- F₆KP [R-3]: ML-r²SCAN static dielectric constant 4.69
- Si2SeS3 [Cm], N on S's site: ML-r2SCAN+rVV10 with HSE06 band edges (remark: further charges may be stable) transition level above valence band (0/-1) 1.36 eV
- a-SiO₂/a-HfO₂ (oxide layer: 75% Zr + 25% Ce): ML-r²SCAN (remark: a learned potential made the glass; this method failed a lab check; the HfO2 is largely crystalline) threshold shift -0.294 V
- Al₂Cu₂S₃Te [C2]: ML-HSE06 with spin-orbit coupling where it matters, averaged at 300 K, over all directions mean hole mass in HSE06 0.96 mₑ
- amorphous Bi37Fe36B22Al5 oxide: ML-r2SCAN+rVV10 (remark: a learned potential made the glass) Young's modulus 59 GPa
- AsNaOTh [P4/nmm]: ML-r2SCANh estimated band gap 1.61 eV
- ZnAlON [P-1], N on O's site: ML-r2SCAN with HSE06 band edges (remark: further charges may be stable) transition level above valence band (0/-1) 1.14 eV
- As₆C₆NiPt [Fm-3m]: ML-r²SCAN (remark: without LO-TO splitting) highest zone-center phonon frequency 1503 cm-1
- Na3CaPmMo4O16 [P-1], (001) surface: ML-r²SCAN (remark: 4f levels left out) ionization energy 7.41 eV
- Zn₀.₅Cd₀.₅Se–InP heterointerface (substrate: InP(001)): ML-HSE06 + SOC (remark: this method failed a lab check) electron barrier from the first layer into the second 0.03 eV
- Co₂La₆Mg [Immm]: ML-r²SCAN estimated band gap 0.00 eV
- Cs3KFeCrSe8 [P3m1]: ML-r2SCAN+U shear modulus 7.5 GPa
- La3In3Ag2Pd4 [P63/mmc]: ML-r2SCAN, quasi-harmonic to first order mean linear thermal expansion at 300 K by r2SCAN 15.2 10⁻⁶/K
- a-Y₃₆.₄La₃.₆O₆₀: ML-r2SCAN with HSE06's shift (remark: a learned potential made the glass; this method failed a lab check) estimated Tauc gap 5.17 eV
- a-Si₁₉.₃P₁₄.₅O₄₉N₁₇.₂: ML-r²SCAN (remark: a learned potential made the glass) static dielectric constant 5.00
- Ca₄Ir₂Ru [C2/m], (101) facet: ML-RPBE adsorption energy of H by RPBE -0.64 eV
- Y12MgNi6 [Im-3], (301) surface: ML-r²SCAN adsorption energy of NH3 by r2SCAN -1.06 eV
- Ba4NbAs4 [P42/nmc]: ML-HSE estimated band gap 0.00 eV
- PdIr2 [I4/mmm]: ML-r²SCAN shear modulus 152 GPa
- cubic Al (111)/cubic ZrB₁₂ (111) junction: ML-r2SCAN+rVV10 (remark: this method failed a lab check) work of separation 3.67 J/m²
- As₂Ca₂Cd [Cmc2₁]: ML-HSE shear modulus 29.7 GPa
- Al₃Ge₃Lu₇O₂₁ [C2/c], iron replacing aluminum: ML-HSE (remark: further charges may be stable) transition level above valence band (+1/0) 0.70 eV
- cubic SiC₂N₄ (100)/cubic KI (100) junction, lattice match 2: ML-r2SCAN+rVV10 with HSE06 band edges valence offset (film less substrate) -0.67 eV
- Ba₂Co₆Sn₁₅Sr₁₂ [Amm2]: ML-r²SCAN bulk modulus 39.6 GPa